Machine-learning estimates, not calculations

formula, symmetry, case, theory, remark, result
monoclinic HfO2, P21/c, Si on Hf's site next to interstitial C, ML-estimated HSE06, shallow levels aren't counted, transition level above valence band (+2/+1) 3.27 eV
GaN, -, fluorine-chlorine pair (F(i)–Cl(i)), ML-estimated HSE06, -, binding energy (positive if they attract) (between neutral defects) 3.02 eV
m-ZrO2, -, beryllium-gallium pair (Be(i)–Ga(Zr)), ML-HSE06, shallow levels aren't counted, transition level above valence band (+2/+1) 0.25 eV
zircon (ZrSiO4), -, niobium-lanthanum pair (Nb(Si)–La(Zr)), ML-HSE06, -, binding energy (positive if they attract) (Fermi level at the valence band's top) -0.01 eV
beta-Ga2O3, #12, zirconium-barium pair (Zr(Ga)–Ba(Ga)), ML-HSE06, -, binding energy (positive if they attract) (between neutral defects) 3.49 eV
CuAu-I ordered InGaAs2, -, "magnesium-carbon pair (Mg(In)–C(As)), alloy in an ordered configuration", ML-HSE06, -, binding energy (positive if they attract) (C_As(-1) + Mg_In(-1) + h⁺ → C_As–Mg_In(-1)) -0.19 eV
sinoite (Si2N2O), -, vacancy-chlorine pair (V(O)–Cl(N)), estimated HSE06, shallow levels aren't counted, transition level above valence band (+4/+2) 0.16 eV
cuprite (Cu2O), -, hydrogen-zirconium pair (H(i)–Zr(Cu)), estimated HSE06, -, binding energy (positive if they attract) (Fermi level at the conduction band's bottom) 0.7 eV
zinc-blende SiGe, F-43m, "Bi on Si's site next to interstitial H, an ordered alloy", ML-predicted HSE06, -, binding energy (positive if they attract) (Bi_Si(+1) + H_i(+1) → Bi_Si–H_i(+2)) -0.23 eV
MgO, -, tellurium-aluminum pair (Te(O)–Al(Mg)), ML-HSE06, -, binding energy (positive if they attract) (Fermi level at the valence band's top) -0.87 eV
bixbyite In2O3, -, carbon-tungsten pair (C(i)–W(In)), ML-predicted HSE06, -, binding energy (positive if they attract) (W_In(+3) + C_i(0) → W_In–C_i(+3)) 0.84 eV
GaSb, -, "migration of the C(Ga)–V(Ga) pair, q=-1", ML-estimated r²SCAN, -, migration barrier 2.28 eV
tetragonal rutile SnO2, -, calcium-boron pair (Ca(Sn)–B(Sn)), ML-estimated HSE06, -, binding energy (positive if they attract) (B_Sn(-1) + Ca_Sn(-2) → B_Sn–Ca_Sn(-3)) -0.25 eV
diamond cubic Si, Fd-3m, Ge on Si's site next to Pt on Si's site, surrogate HSE06, -, binding energy (positive if they attract) (Fermi level at mid-gap) 0.1 eV
GaAs, -, cobalt-zinc pair (Co(i)–Zn(Ga)), ML-HSE06, -, binding energy (positive if they attract) (Fermi level at mid-gap) 0.45 eV
alpha-quartz SiO2, #154, carbon-zinc pair (C(i)–Zn(Si)), surrogate HSE06, -, binding energy (positive if they attract) (Fermi level at mid-gap) 2.92 eV
α-quartz GeO2, #152, "boron diffusing interstitially, q=+1", ML-predicted r²SCAN, -, migration barrier 1.72 eV
C-type Y2O3, -, cobalt-germanium pair (Co(i)–Ge(Y)), surrogate HSE06, shallow levels aren't counted, transition level above valence band (-1/-2) 4.78 eV
cubic BAs, -, hydrogen-carbon pair (H(i)–C(i)), ML-predicted HSE06, shallow levels aren't counted, transition level above valence band (0/-1) 1.1 eV
beta-Si3N4, -, boron-silver pair (B(Si)–Ag(Si)), ML-HSE06, shallow levels aren't counted, transition level above valence band (-2/-3) 2.68 eV
corundum (Al2O3), -, carbon-silver pair (C(Al)–Ag(Al)), ML-predicted HSE06, shallow levels aren't counted, transition level above valence band (+1/0) 1.18 eV
AlN, -, hydrogen-phosphorus pair (H(i)–P(N)), ML-HSE06, shallow levels aren't counted, transition level above valence band (+1/-1) 3.41 eV
HfZrO4, #7, "lanthanum-indium pair (La(Zr)–In(Hf)), alloy in an ordered configuration", ML-predicted HSE06, -, binding energy (positive if they attract) (In_Hf(+1) + La_Zr(+1) → In_Hf–La_Zr(+2)) 0.9 eV
tetragonal SnO, #129, "potassium diffusing interstitially, q=+1", estimated r²SCAN, -, migration barrier 0.53 eV